crystal, space group, case, functional, remark, Ec − ε(+/0) [eV]
YScSe3, C2/m, Zr on Sc's site, ML-DD-RSH-CAM, further charges may be stable, 0.0